A fitted model's guesses for possibly hypothetical materials (not first-principles results):

Calculations on BaGe2Pd3 (C2/m, no. 12) with ML-r²SCAN yield an interband ε2 (1.5 eV) of 19.1.